Estimates, from a fitted model

# ML-estimated energy gap [eV]; ML-estimated mean atomic volume [Å³]; ML-estimated bulk modulus B [GPa]
Co1.97Ni1.03V2O8: 1.90 11.1 120
Ir0.1Os0.9O2: 0.76 10.8 289
AsRhS: 1.32 16.1 157
BaCoCu2SF6: 2.91 14.0 57
K2LiErBr6: 5.53 31 17.3
La2Ge0.92Sn0.08O7C: 5.19 13.2 106
Bi2ZrS5: 1.24 24 41.4
Cs0.89K0.11GaS2: 3.77 29 23.8
K1.5Na0.5In2SiS6: 3.22 26 23.1
Bi0.99Dy0.01VO4: 2.54 13.7 87
Zn0.1Fe2.9O4: 1.70 10.3 183
Ca0.5172Ba1.2068H2.447F: 3.38 16.5 38.6
Te2PdCl6: 1.68 27 17.6
Mg10Co2Cu3Rh6O24: 1.66 10.2 156
monoclinic RbBa2Cl5 [P2_1/c, #14]: 7.54 32 24.0
GaSe0.54Te0.46: 1.71 27 33.2
Lu2Cd2C5N2Cl8: 4.41 24 17.4
Rb0.97K0.03BiS2: 1.32 29 38.3
TiB0.3V0.7O3: 0.38 9.8 201
rhombohedral SmTlS2 [R-3m, #166]: 2.04 27 46.1
RbSbCNO3F6: 4.49 15.2 14.3
Tl0.26In0.8Sn0.74Se2: 1.19 27 34.0
Ca2GaNbO6: 3.88 11.5 165
ZrHg3O2Br6: 2.78 27 20.9